Neural-network predictions:

Compound  Space group  Case  Functional  Formation energy E<sub>f</sub> [eV]
Al<sub>16</sub>Fe<sub>9</sub>Ir<sub>8</sub>Pd<sub>12</sub>  Pm-3m, no. 221  neutral Fe vacancy defect, Fe-rich conditions  ML-r²SCAN  -0.01